Rough figures, taken from calculations and perturbed at random.

We report the approximate DFT-HSE06 complex binding energy (> 0 is attractive) for (Cl(Te)-P(Te))[0] from Cl(Te)[+1] + P(Te)[−1] for Cl on Te's site next to P on Te's site in zinc-blende CdTe (F-43m) as about 0.50 eV.
If approximate DFT-HSE06 is used for the (V(P) + H(i)) complex in zincblende GaP (#216) (remark: v_P–H_i(-2) can rearrange into a lower defect; v_P–H_i can rearrange into a lower defect; v_P(-3) can rearrange into a lower defect; v_P can rearrange into a lower defect; a lower state of v_P(-3) may be missing), the resulting complex binding energy (> 0 is attractive) for E_F at the CBM is 0.36 eV.
The approximate DFT-HSE06 data give the complex binding energy (> 0 is attractive) for (B(Si)-O(N))[0] from B(Si)[−1] + O(N)[+1] for the (B(Si) + O(N)) complex in sinoite (Si2N2O) as about 2.86 eV.
For the (Sc(Al) + H(i)) complex in wurtzite AlN (#186), approximate DFT-r2SCAN gives the complex binding energy (> 0 is attractive) for (Sc(Al)-H(i))[−1] from Sc(Al)[0] + H(i)[−1] as 0.89 eV.
In this work, the complex binding energy (> 0 is attractive) for (Bi(Si)-Pt(Si))[0] from Bi(Si)[+1] + Pt(Si)[−1] for Bi on Si's site next to Pt on Si's site in diamond cubic Si (Fd-3m) at the approximate DFT-HSE06 level is 0.6 eV.
Method: approximate PBE0; property: complex binding energy (> 0 is attractive) for (Sc(Hf)-Sn(Hf))[−1] from Sc(Hf)[−1] + Sn(Hf)[0]; structure: the (Sc(Hf) + Sn(Hf)) complex in monoclinic HfO2 (#14); value: about 0.21 eV.
We consider the (Cl(C) + H(i)) complex in 4H-SiC, for which the approximate DFT-HSE06 complex binding energy (> 0 is attractive) for (Cl(C)-H(i))[+2] from Cl(C)[+3] + H(i)[−1] is 2.14 eV.
The short answer is that the approximate DFT-HSE06 complex binding energy (> 0 is attractive) for (Si(Hf)-W(Hf))[+3] from Si(Hf)[+1] + W(Hf)[+2] for the (Si(Hf) + W(Hf)) complex in ordered Hf0.5Zr0.5O2 (#7, ordered mixed crystal) is about 0.29 eV.
As for the (B(Si) + Te(Si)) complex in diamond cubic Si, the complex binding energy (> 0 is attractive) for (B(Si)-Te(Si))[+1] from B(Si)[−1] + Te(Si)[+2] with approximate DFT-r2SCAN comes out at about 1.0 eV.
We consider the (Zn(Si) + V(Si)) complex in Si-I, for which the approximate DFT-r2SCAN complex binding energy (> 0 is attractive) for (Zn(Si)-V(Si))[−2] from Zn(Si)[−2] + V(Si)[0] is about 1.56 eV.
For reference, the approximate DFT-HSE06 complex binding energy (> 0 is attractive) for (N(O)-V(O))[+4] from N(O)[+2] + V(O)[+2] for the (N(O) + V(O)) complex in A-type La2O3 (remark: the host may rearrange around N_O(+2); a level of N_O–v_O may be missing) is about -0.18 eV.
Density functional theory with approximate DFT-HSE06 puts the complex binding energy (> 0 is attractive) for E_F at the VBM for the (Sn(Si) + Fe(i)) complex in diamond cubic Si at 0.1 eV.
With approximate PBE0, the complex binding energy (> 0 is attractive) for (Y(Zr)-V(O))[−3] from Y(Zr)[−1] + V(O)[−2] for Y on Zr's site next to a vacancy of O in HfZrO4 (Pc, an ordered alloy) is -0.49 eV.
For the (Ag(Zn) + Na(Zn)) complex in sphalerite (ZnS), the complex binding energy (> 0 is attractive) for (Ag(Zn)-Na(Zn))[−2] from Ag(Zn)[−1] + Na(Zn)[−1] at the approximate DFT-r2SCAN level of theory is -0.55 eV.
Q: What is the approximate DFT-HSE06 complex binding energy (> 0 is attractive) for E_F at the CBM for F on O's site next to interstitial N in monoclinic HfO2 (P21/c) (remark: F_O–N_i(-2) can rearrange into a lower defect; F_O–N_i can rearrange into a lower defect; N_i(-3) can rearrange into a lower defect; the host may rearrange around N_i(-3); N_i can rearrange into a lower defect)? A: about 1.0 eV.
For the (Ge(Al) + V(Al)) complex in corundum (Al2O3) (remark: Ge_Al–v_Al can rearrange into a lower defect; v_Al can rearrange into a lower defect), the complex binding energy (> 0 is attractive) for (Ge(Al)-V(Al))[−1] from Ge(Al)[+1] + V(Al)[−2] expected from approximate PBE0 is about 1.44 eV.
If you need the complex binding energy (> 0 is attractive) for (Ba(Hf)-Zr(Hf))[0] from Ba(Hf)[0] + Zr(Hf)[0] for the (Ba(Hf) + Zr(Hf)) complex in m-HfO2 (remark: the host may rearrange around Ba_Hf–Zr_Hf(0); the host may rearrange around Ba_Hf(0)), approximate DFT-HSE06 gives about -0.01 eV.
Checked the approximate DFT-HSE06 complex binding energy (> 0 is attractive) for (Ge(Si)-S(O))[+1] from Ge(Si)[0] + S(O)[+1] for Ge on Si's site next to S on O's site in alpha-quartz SiO2 (P3221) and got about 0.9 eV.
